orthorhombic Dy4MgAl3B16 (space group Pmm2, No. 25); ML-r2SCAN meta-GGA; resistivity at 300 K: 11.3 μΩ cm
cubic LiInRhAu (space group F-43m, No. 216); ML-r2SCAN meta-GGA; resistivity at 300 K: 10.1 μΩ cm
ReC (space group P-6m2); ML-r2SCAN meta-GGA; resistivity at 300 K: 10.5 μΩ cm
hexagonal Hf3O2PtSi8 (space group P-6m2, No. 187); ML-DFT (PBEsol); resistivity at 300 K: 31.9 μΩ cm
TiSn (space group I4/mmm); ML-r2SCAN meta-GGA; resistivity at 300 K: 57 μΩ cm
tetragonal Nb3Sn2PtRh2 (space group I-4, No. 82); ML-r2SCAN meta-GGA; resistivity at 300 K: 99 μΩ cm
rhombohedral Zr2Al5Cu3Ni43Pt3 (space group R3, No. 146); ML-r2SCAN meta-GGA; resistivity at 300 K: 23.8 μΩ cm
orthorhombic Mg6Ir2B (space group Pmm2, No. 25); ML-r2SCAN meta-GGA; resistivity at 300 K: 20.4 μΩ cm
hexagonal DyFe4Ni15Sn (space group P63/mmc, No. 194); ML-r2SCAN meta-GGA; resistivity at 300 K: 16.0 μΩ cm
rhombohedral Y3Zn8 (space group R-3m, No. 166); ML-r2SCAN meta-GGA; resistivity at 300 K: 42.2 μΩ cm
tetragonal Ce3Y2Ni3Au4 (space group P-42c, No. 112); ML-PBEsol+SOC; resistivity at 300 K: 79 μΩ cm
monoclinic ZnCu5Pt3Au3 (space group P2/m, No. 10); ML-r2SCAN meta-GGA; resistivity at 300 K: 4.8 μΩ cm
orthorhombic SmSc2Au6 (space group Fmmm, No. 69); ML-PBEsol+SOC; resistivity at 300 K: 21.4 μΩ cm
tetragonal Cr5RuSi (space group P4/mmm, No. 123); ML-PBEsol+SOC; resistivity at 300 K: 65 μΩ cm
Sr2Ge3 (space group P41212); ML-DFT (PBEsol); resistivity at 300 K: 114 μΩ cm
orthorhombic Hf2BiSi4 (space group Cmcm, No. 63); ML-r2SCAN meta-GGA; resistivity at 300 K: 26.2 μΩ cm